Machine-learning estimates, not calculations

Crystal & Theory & Interfacial work of separation [J m-2] \\
\hline
orthorhombic PtGe$_{2}$ (110)/tetragonal Y$_{2}$BiO$_{2}$ (001) junction & ML-estimated r2SCAN+rVV10 & 2.35 \\